Estimates, from a fitted model

For each compound: ML-estimated band gap [electron volts]; ML-estimated thermal conductivity [W/mK]
Rb<sub>2</sub>K<sub>4</sub>Ni<sub>3</sub>SbCl<sub>15</sub> 2.50 0.66
RbTbSn<sub>2</sub>Te<sub>2</sub>Se<sub>4</sub> 1.35 0.63
Cd<sub>2</sub>Ga<sub>3</sub>Cu<sub>3</sub>S<sub>8</sub> 2.18 2.78
Mg0.9Cu0.1O 3.31 10.4
Tm(KS)<sub>3</sub> 3.21 1.60
Al<sub>2</sub>Cu<sub>3</sub>Rh<sub>6</sub>F<sub>30</sub> 2.57 2.50
Mn0.8Fe0.2TiO3 1.98 2.96
RbSmGeS4 3.14 1.08
Y<sub>3</sub>GaTe<sub>6</sub> 0.92 0.99
tetragonal Y<sub>2</sub>Sr<sub>3</sub>Cl<sub>1.84</sub>O<sub>5</sub>F<sub>0.16</sub> (I4/mmm) 5.37 2.15
RbAsS₂O₈ 5.39 1.76
GaAg(WO<sub>4</sub>)<sub>2</sub> 3.13 1.85
Sr<sub>3</sub>FeAs<sub>3</sub>P<sub>4</sub> 0.65 1.60
Co<sub>2</sub>GaS<sub>0.16</sub>O<sub>3.84</sub> 3.00 4.12
FeCu<sub>2</sub>ClO<sub>3</sub> 1.56 3.75
Ge0.73TePb0.27 0.50 0.90
NaRu3(BiO3)4 0.51 1.80
triclinic Tl<sub>2</sub>Si<sub>0.41</sub>Ge<sub>0.59</sub>Se<sub>3</sub> (P-1) 1.51 0.343
Mg<sub>0.36</sub>Ni<sub>0.64</sub>TiO<sub>3</sub> 2.59 3.49
Pb<sub>0.9</sub>Sn<sub>0.001</sub>Te<sub>1.099</sub> 0.20 1.30
CuNaO<sub>4</sub>V 2.00 2.54
CuErP<sub>2</sub>Se<sub>6</sub> 1.79 2.45
Na2TlSb 0.49 0.99
MoI<sub>2</sub>O<sub>6</sub> 2.47 2.12